Estimates, from a fitted model

Reminder to self: ML-estimated fundamental gap of ScTlS1.92Se0.08 = 0.9 eV. So the ML-estimated fundamental band gap of P63 La3CoGaSe4.9S2.1 is 2.08 eV. This thesis concerns Ba1.25Ca3.75B3O9F, which has an ML-estimated band gap of 6.27 eV. The material of interest, RbIn(BrO3)4 (P-1), has an ML-estimated energy gap of 4.3 eV.